Estimates for ideal, clean interfaces

- Li(110) on Sn-ended Ti2SnC(0001) (211 MAX structure): estimated r²SCAN+rVV10 (remark: this method has passed no lab check, and failed one on pairs that react) interface separation energy 2.3 J m-2
- RbTbSe₂ (101̄4) (R3̄m)/GeO₂ (100) (P4₂/mnm): estimated r²SCAN+rVV10 work of separation per unit area 0.5 J m-2
- CaF₂ (110) with a Cd (0001) overlayer: estimated r²SCAN+rVV10 (remark: this method failed a lab check: a work of adhesion's change between two substrates) interface separation energy 0.4 J m-2
- AlB₂ (101̄1) (P6/mmm)/V₃B₄ (001) (Immm): estimated r²SCAN+rVV10 work of separation per unit area 4.5 J m-2
- In (101) (I4/mmm)/LaH₂ (111) (Fm3̄m): estimated r²SCAN+rVV10 work of separation per unit area 1.4 J m-2
- YSe (100) (Fm3̄m)/MnAs (101̄0) (P6₃/mmc): estimated r²SCAN+rVV10 work of separation per unit area 1.2 J m-2
- Fd-3m MgAl2O4(110) on P63/mmc BaNiO3(11-20): estimated r²SCAN+rVV10 work of separation per unit area 1.2 J m-2
- Re (0001) (P6₃/mmc)/Au (100) (Fm3̄m): estimated r²SCAN+rVV10 work of separation per unit area 3.3 J m-2
- K(110) on PdSi(111) (MnP structure): estimated r²SCAN+rVV10 (remark: this method has passed no lab check, and failed one on pairs that react) interface separation energy 1.3 J m-2
- R-3m MoB2(01-12) on Pm-3m ThRh3(111): estimated r²SCAN+rVV10 work of separation per unit area 4 J m-2
- Ga (001) (Cmce)/GaN (110) (F4̄3m): estimated r²SCAN+rVV10 (remark: this method failed a lab check: work of separation) work of separation per unit area 1.8 J m-2
- Ca₃WO₆ (010) (P2₁/c)/CuGaSe₂ (110) (I4̄2d): estimated r²SCAN+rVV10 work of separation per unit area 1.1 J m-2
- MnPd (110) (P4/mmm)/Nb₃Sn (110) (Pm3̄n): estimated r²SCAN+rVV10 work of separation per unit area 3.6 J m-2
- Co₂MnGe (110) (Fm3̄m)/CaSe (100) (Fm3̄m): estimated r²SCAN+rVV10 (remark: this method failed a lab check: work of separation) work of separation per unit area 1 J m-2
- NdPt₂ (110) (Fd3̄m)/Pt₃Si (101̄) (C2/m): estimated r²SCAN+rVV10 work of separation per unit area 3.8 J m-2
- Pd₂B (101) (Pnnm)/Ta₅Si₃ (101) (I4/mcm): estimated r²SCAN+rVV10 work of separation per unit area 4.3 J m-2